{"compound": "HfCo₂Zn", "space_group": "P4/mmm", "method": "ML-r2SCAN+rVV10", "bulk modulus [GPa]": 151}
{"compound": "GaSb/In₀.₀₆₂₅Al₀.₉₃₇₅P₀.₀₆₂₅Sb₀.₉₃₇₅ interface, (001) orientation, at the in-plane lattice constant of GaSb", "method": "ML-HSE06 + spin-orbit coupling", "remark": "this method failed a lab check", "electron barrier from the first layer into the second [eV]": 0.41}
{"compound": "RbNa₂Li₁₂BO₁₂", "space_group": "P1̄", "method": "ML-r²SCAN", "static dielectric constant": 8.5}
{"compound": "CaHfZn", "space_group": "P4/nmm", "method": "ML-r²SCAN", "estimated band gap [eV]": 0.00}
{"compound": "lutetia", "space_group": "Ia3̄", "system": "O vacancy (V_O) diffusion, ion charge: -2, path: the easiest", "method": "ML-HSE06 on a learned potential's paths", "migration barrier [eV]": 1.07}
{"compound": "K3Mo2O6F3", "space_group": "P63/mmc", "system": "F migration by the vacancy mechanism, charge: -1, path: the easiest", "method": "ML-HSE06 on a learned potential's paths", "migration barrier [eV]": 0.57}
{"compound": "SrMoP2O7", "space_group": "P-1", "method": "ML-r2SCAN+U and HSE06", "static dielectric constant": 8.3}
{"compound": "TiCu₄Au(100)", "space_group": "F4̄3m", "method": "ML-r²SCAN", "surface energy [J/m2]": 1.86}